Neural-network predictions for possibly hypothetical materials (not first-principles results):

1. NbIr on InP(001): ML-r2SCAN with HSE06 band edges (remark: this method failed a lab check) n-type Schottky barrier 0.32 eV
2. interface between YGa2 and Ge(100): ML-r2SCAN with HSE06 band edges (remark: this method failed a lab check) n-type Schottky barrier 0.31 eV
3. interface between Nb3Sn and GaN(000-1): ML-r2SCAN with HSE06 band edges (remark: this method failed a lab check) n-type Schottky barrier 0.79 eV
4. TiFe2 on c-BN(110): ML-r2SCAN with HSE06 band edges (remark: this method failed a lab check) n-type Schottky barrier 3.09 eV